Machine-learning estimates, not calculations

At the estimated r²SCAN+rVV10 level, an α-V3S(110)/A15 Cr3Si(100) stack shows a work of separation W_sep of 4.1 J m-2.

At the estimated r²SCAN+rVV10 level, a trigonal Li2CeN2(0001)/trigonal MgO2H2(0001) stack shows a work of separation W_sep of 0.79 J m-2.

According to estimated r²SCAN+rVV10, P4/nmm PbBrF(001) on I41/amd BaCu2O2(001) has a work of separation W_sep of 0.48 J m-2.

At the estimated r²SCAN+rVV10 level, Cmcm NiB(010) on P63/mmc WB2(10-12) shows a work of separation W_sep of 3.6 J m-2.